# Machine-learning estimates for materials that may not exist

| compound | space group | theory | hole mass (in the ab plane) [m_e] |
|---|---|---|---|
| Cs2MgSnTe4 | I-42m | ML-r2SCAN+rVV10 | 0.93 |